Estimates, from a fitted model

# ML-estimated band gap [eV]; ML-estimated thermal conductivity [W/m·K]
In0.1Ga0.9As [F-43m] is 1.26, 12
BaGe2Bi2O8 is 3.48, 1.3
La1.3Y0.7Zr2O7 is 4.97, 1.5
W0.82Nb0.18O3 is 3.02, 3.3
PtGeS4 is 1.55, 16
CuSb0.47Bi0.53S2 is 1.16, 0.71
P0.6As0.4 [Cmce] is 0.20, 17
Na4H3ClO3 is 5.33, 3.7
Na0.7Be0.3Ga0.8Pb1.2N3 is 1.35, 6.1
TlSbSeS is 1.28, 0.79
Mg2BaS3 is 3.93, 2.0
Ag5InS4 is 1.33, 0.32
Sn6H14IN8Cl3 is 3.01, 1.4
K2TiCu1.98Ag0.02S4 is 2.11, 1.5
BaSmAgS3 is 2.45, 1.0
NaSc0.97Fe0.03Se2O6 is 4.09, 2.2